Learned estimates of DFT results (not calculations):

Crystal; Method; Remark; Estimated Tauc gap [eV]
Ta0.49Hf0.23Al0.22La0.06O2.105 glass; ML-r²SCAN with HSE06's shift; "a learned potential made the glass; this method failed a lab check"; 4.90
Ge12Se88 glass; ML-r²SCAN with HSE06's shift; "a learned potential made the glass; this method failed a lab check"; 1.61